| crystal | symmetry | system | functional | result |
|---|---|---|---|---|
| DyAl8NiGePd | P42/n | (100) surface | an ML model of the study of adsorption in HSE06 (starting from r2SCAN+rVV10's structures) | energy of adsorption of CO from the Heyd–Scuseria–Ernzerhof (HSE06) functional -1.02 eV |
| CoSnW(1 1 2) | #62 | - | an ML model of the study of adsorption in HSE06 (starting from r2SCAN's structures) | DFT-HSE06 adsorption energy of atomic oxygen -1.10 eV |
| B₂Mo₂V(3 0 1) | #127 | - | ML-RPBE | ΔE_Cl (RPBE) -1.82 eV |
| Al₇Co₈Ge₅(0 0 1) | #1 | - | ML-r2SCAN | r2SCAN-calculated carbon adsorption energy ΔE_C 2.75 eV |
| GaNZr₂(10-10) | #194 | - | an ML model of the study of adsorption in HSE06 (starting from r2SCAN's structures) | DFT-HSE06 adsorption energy of atomic nitrogen -1.53 eV |
| Au₃In₁₄Li₇Na₅Pt₄₂(3 0 1) | #136 | - | ML-RPBE | ΔE_H (RPBE) -0.66 eV |
| Pd6Cu5Bi | P4/mmm | (112) surface | ML-r2SCAN | adsorption energy of H₂O calculated with the r²SCAN functional -0.44 eV |
| B₂Ca₂Ir₅V(1 0 0) | #127 | - | ML-r2SCAN | adsorption energy of OOH calculated with the r²SCAN functional 1.81 eV |
| Fe₃S₈(10-11) | #148 | - | ML-RPBE | ΔE_H (RPBE) -0.15 eV |
| Ti3ZnB4 | P-6m2 | (10-10) surface | an ML model of the study of adsorption in HSE06+D4 (starting from r2SCAN's structures) | HSE06-D4 adsorption energy of CO -3.01 eV |
| Ba₃N₅Ti₆(1 1 0) | #8 | - | ML-RPBE | OH adsorption energy using the revised PBE functional of Hammer, Hansen and Nørskov -2.22 eV |
| MgSi₄Ta₃(0 1 2) | #6 | - | ML-RPBE | ΔE_H (RPBE) -0.26 eV |
| GeTi₃(1 1 0) | #86 | - | ML-RPBE | ΔE_N (RPBE) -2.02 eV |
| Ca₂Fe₂O₉V₂(2 0 -1) | #12 | - | an ML model of the study of adsorption in HSE06+D4 (starting from r2SCAN's structures) | HSE06-D4 E_ad of H -0.35 eV |
| BaCo₂P₂(0 0 1) | #139 | - | ML-r2SCAN | adsorption energy of NH₃ calculated with the r²SCAN functional -0.68 eV |
| Au₄Co₃Se₂(10-11) | #143 | - | ML-RPBE | CO adsorption energy using the revised PBE functional of Hammer, Hansen and Nørskov -0.92 eV |
| Ti9V5Ge4Ru6 | P-3m1 | (01-13) surface | ML-r2SCAN | adsorption energy of OH calculated with the r²SCAN functional -2.42 eV |
| L12 PdPt₃(1 1 1) | - | - | ML-RPBE | OH adsorption energy using the revised PBE functional of Hammer, Hansen and Nørskov 0.82 eV |
| As₄Cu₁₃Te₆(0001) | #174 | - | ML-r2SCAN | r2SCAN-calculated nitrogen adsorption energy ΔE_N 1.68 eV |
| MgS₈Zr₆(1 1 1) | #225 | - | an ML model of the study of adsorption in HSE06 (starting from r2SCAN's structures) | DFT-HSE06 adsorption energy of atomic hydrogen -0.92 eV |
| Al₁₂CdNi₃Zn₂(1 0 0) | #140 | - | an ML model of the study of adsorption in HSE06 (starting from r2SCAN's structures) | DFT-HSE06 adsorption energy of atomic hydrogen -0.38 eV |
| GaP₃(0001) | #166 | - | ML-RPBE | ΔE_H (RPBE) -0.05 eV |
| Y3Pd12Ga | P4/mmm | (102) surface | ML-r2SCAN | r2SCAN-calculated hydrogen adsorption energy ΔE_H -0.84 eV |
| Ir₁₁RhSi₆(20-21) | #194 | - | ML-RPBE | CO adsorption energy using the revised PBE functional of Hammer, Hansen and Nørskov -2.05 eV |
| MgGa3Te2P4Au | P3 | (0001) surface | an ML model of the study of adsorption in HSE06+D4 (starting from r2SCAN's structures) | HSE06-D4 E_ad of Cl -0.17 eV |
| BiCoOTb(0 0 1) | #129 | - | ML-RPBE | ΔE_H (RPBE) -0.55 eV |
| FMoO₄Tm(3 1 -1) | #12 | - | ML-BEEF-vdW, on RPBE's structures | adsorption energy ΔE_H calculated with the BEEF-vdW functional 0.30 eV |
| CaCuW(0 0 1) | #129 | - | ML-RPBE | ΔE_N (RPBE) -0.84 eV |
| Cr₂O₁₂V₃(1 0 0) | #60 | - | ML-RPBE | CH₃ adsorption energy using the revised PBE functional of Hammer, Hansen and Nørskov 0.37 eV |
| BeCoFe₂(1 1 0) | #99 | - | ML-RPBE | ΔE_H (RPBE) -0.57 eV |
| Ca₆NSSn₂(2 1 1) | #225 | - | ML-r2SCAN | r2SCAN-calculated oxygen adsorption energy ΔE_O -2.09 eV |
| Cu₇ScV₁₀(0 0 1) | #12 | - | ML-RPBE | OH adsorption energy using the revised PBE functional of Hammer, Hansen and Nørskov -1.07 eV |